Approximate values from a learned model for possibly hypothetical materials (not calculations):

With ML-r2SCAN+rVV10, we obtain for the single-layer PbI2/Sn (101) interface an energy per unit area to separate the interface into unrelaxed slabs of 0.22 J/m2. With ML-r2SCAN+rVV10 with HSE06 band edges, we obtain for a Bi2O2Te (103)/MoSe2 (0001) stack a barrier height for holes going from Bi2O2Te to MoSe2 of 0.62 eV. With ML-r2SCAN+rVV10, we obtain for the (0001) surface of Al4C3 (R-3m) an ionization energy of 4.24 eV. Calculations on amorphous Sb39Ge34Te27 with ML-r2SCAN+rVV10 (remark: a learned potential made the glass) yield an elastic modulus (E) of 34.3 GPa.